Surrogate-model predictions

| Compound | Method | Remark | Work of separation [J/m²] |
|---|---|---|---|
| BaSnO3 (100) grown on BaTe3 (001) | ML-estimated r²SCAN+rVV10 | - | 0.4 |
| Ta5N6 (10-10) grown on HoMg (100) | ML-estimated r²SCAN+rVV10 | - | 4.5 |
| IrSi (010) grown on V2O5 (001) | ML-estimated r²SCAN+rVV10 | this method failed a lab check: work of separation | 1.7 |
| P63/mmc Zr2InN(0001) on P4/nmm NdOBr(001) | ML-estimated r²SCAN+rVV10 | this method failed a lab check: work of separation | 0.9 |
| Rh(001) on Zr-ended SrZrO3(010) (orthorhombic perovskite structure) | ML-estimated r²SCAN+rVV10 | this method failed a lab check: a work of adhesion's change between two substrates | 1.7 |
| Pb (110) grown on RuIn3 (101) | ML-estimated r²SCAN+rVV10 | this method failed a lab check: work of separation | 1.5 |
| DyH2 (110) grown on PtIn2 (110) | ML-estimated r²SCAN+rVV10 | - | 1.6 |
| CeO2 (110) grown on Rb2O (110) | ML-estimated r²SCAN+rVV10 | - | 1.1 |
| TiAl (101) grown on Ir (100) | ML-estimated r²SCAN+rVV10 | - | 6 |
| V(110) on ZnAl2O4(001) (spinel structure) | ML-estimated r²SCAN+rVV10 | this method failed a lab check: a work of adhesion's change between two substrates | 1.8 |
| YSi (111) grown on KNdTe2 (10-11) | ML-estimated r²SCAN+rVV10 | this method failed a lab check: work of separation | 0.6 |
| NbBO4 (110) grown on MgGeAs2 (110) | ML-estimated r²SCAN+rVV10 | - | 0.8 |
| Fm-3m Cu(111) on P-3m1 Cs2PtC2(10-10) | ML-estimated r²SCAN+rVV10 | this method failed a lab check: work of separation | 0.6 |
| Pm-3m PrCd(111) on Pm-3m Pd3Sn(111) | ML-estimated r²SCAN+rVV10 | - | 2.8 |
| F-43m TiPtGe(110) on F-43m InP(110) | ML-estimated r²SCAN+rVV10 | - | 2.5 |
| Ta3Al2C (100) grown on FeAl6 (111) | ML-estimated r²SCAN+rVV10 | - | 3.5 |
| TaIr3 (110) grown on LaPt2 (110) | ML-estimated r²SCAN+rVV10 | - | 4.6 |
| NiGe (101) grown on SrF2 (111) | ML-estimated r²SCAN+rVV10 | this method failed a lab check: work of separation | 0.4 |
| MoSi2 (110) (molybdenum disilicide type)–Y (0001) interface | ML-estimated r²SCAN+rVV10 | this method has passed no lab check, and failed one on pairs that react | 3.1 |
| InN (10-10) grown on AlF3 (01-12) | ML-estimated r²SCAN+rVV10 | - | 0.4 |
| ScB2 (0001) grown on YSF (0001) | ML-estimated r²SCAN+rVV10 | this method failed a lab check: work of separation | 1.4 |
| fcc Co (111) grown on LiCl (100) | ML-estimated r²SCAN+rVV10 | this method failed a lab check: work of separation | 0.3 |
| TiC (100) grown on Ba2ZnN2 (101) | ML-estimated r²SCAN+rVV10 | this method failed a lab check: work of separation | 0.6 |
| Hf3Ge2 (110) grown on Ni2Si (100) | ML-estimated r²SCAN+rVV10 | - | 4.4 |
| ZrW2 (110) grown on Ge2ON2 (110) | ML-estimated r²SCAN+rVV10 | this method failed a lab check: work of separation | 3.5 |
| ScAuSn (100) grown on CdZnTe2 (100) [zincblende (110)] | ML-estimated r²SCAN+rVV10 | - | 0.9 |
| Fm-3m Co2FeAl(110) on Pnma SrRuO3(100) | ML-estimated r²SCAN+rVV10 | - | 2.5 |
| Pm-3m Cu3Au(111) on P63/mmc Mo2GaC(0001) | ML-estimated r²SCAN+rVV10 | - | 4.1 |
| KSmS2 (10-11) grown on BaAgSb (10-12) | ML-estimated r²SCAN+rVV10 | - | 0.6 |
| Fm-3m NbN(100) on I-43m Ca4Al6O13(100) | ML-estimated r²SCAN+rVV10 | this method failed a lab check: work of separation | 1.8 |
| InP (100) grown on BiSe2 (100) | ML-estimated r²SCAN+rVV10 | - | 1.6 |
| LiPb (10-11) grown on RbDyO2 (0001) | ML-estimated r²SCAN+rVV10 | this method failed a lab check: work of separation | 0.4 |